Approximate values: calculated results with some random noise added.

Within approximate r²SCAN, the migration energy for two-dimensional diffusion in the (0 0 1) plane for the Li–vacancy pair moving on the Zn sublattice in wurtzite zinc monoxide (q = -3) (remark: The guest and the vacancy have formal charges of one sign, so they may repel, and be kept together only by the definition) comes to about 0.7 eV.
For the migration barrier along [0 0 1] of Sb diffusing interstitially in rutile tin(IV) oxide (q = +5) (remark: In r2SCAN a form with the displaced host atom further from the guest, or the host further rearranged, lies up to 0.4 eV below the lowest compact form), approximate r²SCAN yields 2.13 eV.
In this work, the migration barrier along [0 0 1] for Cl diffusing interstitially in zircon-type hafnium(IV) silicate (q = +1) (remark: The lowest form's or the saddle's largest moves, in the smaller cell and then in HSE06, add up to over 0.8 Å, so HSE06's value is less sure) at the approximate r²SCAN level is about 0.3 eV.
Approximate HSE06 puts the E_m (3D) for N migration by the vacancy mechanism in Al2O3 (R-3c, corundum, on O's site, paired with a vacancy of O, charge -1) (remark: At the highest saddle the closed shell isn't the lowest electronic state) at 5.0 eV.
The E_m (3D) obtained with approximate r²SCAN for Ru diffusing interstitially in zinc blende indium monophosphide (q = +1, unpaired electrons: 3) (remark: The search reached its limit of time before it had tried every likely hop, so a lower path is likelier than usual) is about 0.82 eV.
Result for the Be–vacancy pair moving on the In sublattice in bixbyite indium sesquioxide (q = -4) (remark: The guest and the vacancy have formal charges of one sign, so they may repel, and be kept together only by the definition), approximate r²SCAN level, E_m (3D): 2.42 eV.
The approximate r²SCAN functional places the E_m (3D) for N diffusing interstitially in wurtzite beryllium monoxide (q = -1) at about 1.15 eV.
Evaluating the E_m (3D) for Al diffusing interstitially in zinc blende gallium(III) antimonide (q = +1) with approximate HSE06 gives 1.70 eV.
